Estimates only: a machine-learned model predicted what each named method would give, and no value below is a calculation or measurement. Some random noise has been added.

In the case of a single vanadium interstitial at the Si(001) face beneath a layer of TaC (rock salt) (remark: an idealized interface), the segregation energy (minimum dopant energy over interface sites minus its energy within the semiconductor) from ML-r2SCAN is about -2.4 eV.
Based on ML-r2SCAN, the dopant segregation energy (best interface site relative to the semiconductor interior, negative if the interface is preferred) for the amorphous Zr0.6Tm0.4O1.54N0.17/Si(001) interface with N on the Si sublattice (remark: an idealized interface; a learned potential made the glass) is estimated at about -2.35 eV.
Modelling a single Hf interstitial at the interface of amorphous Ta0.7Ga0.3O2.2 on Si(001) (remark: an idealized interface; a learned potential made the glass) with ML-r2SCAN, one finds that the interfacial dopant segregation energy is -0.3 eV.
Property: interface segregation energy (lowest-energy interface site minus semiconductor bulk site); system: interstitial W at the Si(001) face beneath a layer of Hf5Ge3 (remark: an idealized interface); ML-r2SCAN value: about -2.66 eV.
The dopant segregation energy (best interface site relative to the semiconductor interior, negative if the interface is preferred) obtained with ML-r2SCAN for the Ta_i defect located at the Ge(111)/YC2 boundary (remark: an idealized interface) is -2.71 eV.
For the Ru2Si/SiGe(110) interface with a single Ru interstitial (remark: an idealized interface), the segregation energy per atom (most stable interface position minus a position inside the semiconductor) at the ML-r2SCAN level of theory is -2.0 eV.
The ML-r2SCAN number for the segregation energy (minimum dopant energy over interface sites minus its energy within the semiconductor) of one Ru atom in an interstitial position placed at the LaB6 (relaxed from COD 2104747)-on-Si(111) interface (remark: an idealized interface) is about -2.03 eV.
The ML-r2SCAN result for the minimum segregation energy (interface minus semiconductor interior, at the most favourable site) of the Mo_i defect at the Ge(110) face beneath a layer of CaSi (remark: an idealized interface) is -1.0 eV.
Estimated best-site segregation energy for Bi on a host lattice site at the junction of Gd3Si5 and Si(110) (remark: an idealized interface) (ML-r2SCAN): -1.4 eV.
Q: What is the ML-r2SCAN segregation energy (best interface site versus semiconductor bulk, negative values favour pile-up) for interstitial B at an interface site in the Zr5Si3/Si(111) stack (remark: an idealized interface)? A: -5.6 eV.
